Output of a DFT surrogate for possibly hypothetical materials (not calculations)

When RbClO4 (space group Amm2) is calculated with ML-r2SCAN, the electron polaron mass is 1.95 m_e.
We ran ML-r2SCAN+rVV10 and r2SCAN on Ca2Zn2TeSe3 (space group C2) and found that its electron polaron mass is 0.286 m_e.
We ran ML-r2SCAN on LiYGeS4 (space group Pnma) and found that its electron polaron mass is 1.53 m_e.
When Ga5As3S3 (space group Cmm2) is calculated with ML-r2SCAN, the electron polaron mass is 0.150 m_e.
We ran ML-r2SCAN on CaMg2(PO4)2 (space group P-1) and found that its electron polaron mass is 0.90 m_e.
We ran ML-r2SCAN on RbOH (space group Cmc21) and found that its electron polaron mass is 1.01 m_e.
We ran ML-r2SCAN on CaTi2O5 (space group C2/c) and found that its electron polaron mass is 4.4 m_e.
When TlDyTe2 (space group R-3m) is calculated with ML-r2SCAN+rVV10 and r2SCAN, the electron polaron mass is 0.90 m_e.
We ran ML-r2SCAN on MgBe2Se3 (space group Cc) and found that its electron polaron mass is 0.43 m_e.
We ran ML-r2SCAN on Th2ScBiO7 (space group Imma) and found that its electron polaron mass is 2.42 m_e.
We ran ML-r2SCAN on CuBe2GaS4 (space group I-42m) and found that its electron polaron mass is 0.56 m_e.
We ran ML-r2SCAN on Y2ScSbO7 (space group Imma) and found that its electron polaron mass is 0.81 m_e.
When Cu2AlInTe4 (space group I-4) is calculated with ML-r2SCAN, the electron polaron mass is 0.124 m_e.
We ran ML-r2SCAN on Pu(NO2)3 (space group R3m) and found that its electron polaron mass is 13.6 m_e.
When Ba16AsP3Rh4O32 (space group Cmmm) is calculated with ML-r2SCAN, the electron polaron mass is 4.7 m_e.
We ran ML-r2SCAN+rVV10 and r2SCAN on Ca12Bi4PN3 (space group Im-3m) and found that its electron polaron mass is 0.247 m_e.
When ZnAs2 (space group I4122) is calculated with ML-r2SCAN, the electron polaron mass is 0.182 m_e.
When Sr2Si4CN6 (space group P21/c) is calculated with ML-r2SCAN, the electron polaron mass is 2.11 m_e.
We ran ML-r2SCAN on Cs2Pt(BrO3)6 (space group R-3) and found that its electron polaron mass is 14.0 m_e.
When Sr6GdTaTi2O14 (space group P-1) is calculated with ML-r2SCAN, the electron polaron mass is 2.40 m_e.
We ran ML-r2SCAN on NaScF4 (space group Cmcm) and found that its electron polaron mass is 14.0 m_e.
When Mg4P6N12Te (space group P-62c) is calculated with ML-r2SCAN, the electron polaron mass is 0.60 m_e.
When Y2InSbO7 (space group Imma) is calculated with ML-r2SCAN, the electron polaron mass is 0.57 m_e.
When TlTbTe2 (space group R-3m) is calculated with ML-r2SCAN+rVV10 and r2SCAN, the electron polaron mass is 0.91 m_e.
When BaHgCa2S4 (space group Imma) is calculated with ML-r2SCAN+rVV10 and r2SCAN, the electron polaron mass is 0.45 m_e.
We ran ML-r2SCAN on Li3BN2 (space group P21/c) and found that its electron polaron mass is 1.36 m_e.
We ran ML-r2SCAN on Ba2PtHfO6 (space group Fm-3m) and found that its electron polaron mass is 0.70 m_e.
We ran ML-r2SCAN on Y4Ga2O9 (space group P21/c) and found that its electron polaron mass is 0.72 m_e.
We ran ML-r2SCAN on BeSb2 (space group C2/c) and found that its electron polaron mass is 0.291 m_e.
We ran ML-r2SCAN on LiCaAlF6 (LiCAF) and found that its electron polaron mass is 1.70 m_e.
We ran ML-r2SCAN on sodalite-type Sr4Al6O12S and found that its electron polaron mass is 0.89 m_e.
When CaZn3O4 (space group Cm) is calculated with ML-r2SCAN, the electron polaron mass is 0.316 m_e.